Estimated by a model fitted to DFT

[surrogate DFT-HSE06] diamond cubic Si (space group Fd-3m), Te on Si's site next to interstitial Co: pairing energy (isolated defects minus complex) for Fermi level in the middle of the gap = -0.15 eV
[ML-estimated DFT-HSE06] diamond-cubic Ge (space group Fd3̄m), (Fᵢ + B_Ge) complex: pairing energy (isolated defects minus complex) for (B_Ge-Fᵢ) (q = -2) formed from B_Ge (q = -1) + Fᵢ (q = -1) = -0.2 eV
[estimated DFT-HSE06] β-Ga₂O₃, (Re_Ga + F_O) complex: pairing energy (isolated defects minus complex) for neutral pair from neutral constituents = 0.03 eV
[ML-predicted DFT-HSE06] low quartz (O₂Si), (Cᵢ + P_Si) complex: pairing energy (isolated defects minus complex) for Fermi level at the valence band maximum = -1.95 eV
[estimated DFT-HSE06] 4H-CSi, (Cᵢ + Se_Si) complex: pairing energy (isolated defects minus complex) for Fermi level at the valence band maximum = -2.24 eV
[ML-DFT-HSE06] m-HfO₂, (Cuᵢ + V_O) complex: pairing energy (isolated defects minus complex) for (V_O-Cuᵢ) (q = 0) formed from V_O (q = 0) + Cuᵢ (q = 0) = 1.71 eV
[estimated DFT-HSE06] alpha-GaN, (Nᵢ + Gaᵢ) complex: pairing energy (isolated defects minus complex) for (Gaᵢ-Nᵢ) (q = +3) formed from Gaᵢ (q = +2) + Nᵢ (q = +1) = 1.03 eV
[ML-DFT-HSE06] α-Al2O3 (space group R-3c), Li on Al's site next to interstitial N: pairing energy (isolated defects minus complex) for neutral pair from neutral constituents = 4.46 eV
[surrogate DFT-HSE06] alpha-BeO, (Nb_Be + B_Be) complex: pairing energy (isolated defects minus complex) for neutral pair from neutral constituents = 2.47 eV
[ML-estimated DFT-HSE06] 2H-Se₂W (space group P6₃/mmc), (V_W + Mn_W) complex: pairing energy (isolated defects minus complex) for neutral pair from neutral constituents = 0.8 eV
[estimated DFT-HSE06] GaSb-I, (Zn_Ga + Ni_Ga) complex: pairing energy (isolated defects minus complex) for (Ni_Ga-Zn_Ga) (q = -1) formed from Ni_Ga (q = -1) + Zn_Ga (q = -1) + h⁺ = -0.06 eV
[ML-DFT-HSE06] rhombohedral AlLaO₃, (Ta_Al + Mg_La) complex: pairing energy (isolated defects minus complex) for (Mg_La-Ta_Al) (q = -1) formed from Mg_La (q = -1) + Ta_Al (q = 0) = 0.36 eV
[surrogate DFT-HSE06] w-AlN, complex formed by the vanadium interstitial and an O atom occupying a N lattice site: pairing energy (isolated defects minus complex) for (O_N-vanadiumᵢ) (q = +2) formed from O_N (q = +1) + vanadiumᵢ (q = +1) = -0.43 eV
[ML-estimated DFT-HSE06] zincblende GaP, (Niᵢ + Hᵢ) complex: pairing energy (isolated defects minus complex) for (Hᵢ-Niᵢ) (q = -1) formed from Hᵢ (q = -1) + Niᵢ (q = 0) = 0.58 eV
[ML-DFT-HSE06] cubic BAs (space group F-43m), Hf on B's site next to a vacancy of B: pairing energy (isolated defects minus complex) for (Hf_B-V_B) (q = -1) formed from Hf_B (q = +1) + V_B (q = -2) = 1.7 eV
[estimated DFT-HSE06] zincblende GeSi, (Niᵢ + Bi_Ge) complex, an ordered alloy: pairing energy (isolated defects minus complex) for (Bi_Ge-Niᵢ) (q = +1) formed from Bi_Ge (q = +1) + Niᵢ (q = 0) = 0 eV